Estimates, from a fitted model

For each compound: ML-estimated average atomic volume [Å^3]; ML-estimated room-temperature thermal conductivity [W/(m K)]; ML-estimated polycrystalline bulk modulus [gigapascals]
B2 Co5 Mn3: 10.1 14.9 213
Ge2 H4 O3: 12.4 3.38 15.0
Ge1 In1 Li1: 21 5.2 52
CaMg0.4925Mn1.4775As2: 22 4.39 51
Ca1 Ga2 Si2: 21 7.3 66
Mg2 Ni1 O7 Si2: 10.4 4.19 138
B6 Br4 H7 N1 Ti1: 15.1 2.03 12.5
Sr3FeN3: 19.1 2.22 70
Zn0.94Ni0.06O: 11.9 16.1 143
Ga1 Hf1 Te1: 21 17.6 98
Cs1 S3 Tb1 Zn1: 27 1.18 31.7
Ho4 In1 Ni2 O4: 15.7 12.0 128
FeH2C2O4: 12.7 3.21 25.6
C2 Cl2 Rb2 Re3 Se5: 26 1.13 19.3
Au3 Li1 Si4: 17.2 20.9 107
Bi10 Br18 Hg19: 31 0.443 23.7
NbCu2Si8H8N4F6: 13.7 2.87 25.3
Cs2SnAg2S4: 29 0.488 20.1
Hf1 In2 S5: 21 1.41 64
P21/c P2W2O11: 13.2 5.0 46.6
Cl6 Ni1 Sn1: 24 1.43 16.8
Br5 Ge2 Tl1: 31 0.460 15.5
Cu1 Ge2 K2 Na4 O8: 14.8 1.91 52
Ag3 La1 Si2: 19.5 12.2 92